# Predictions of a model fitted to DFT for materials that may not exist

crystal	symmetry	method	shear elastic modulus [GPa]
Hf12O13	C2/m	ML-r2SCAN+U+rVV10	123
monoclinic WMo₂GaSi₅	C2	ML-DFT (r2SCAN)	161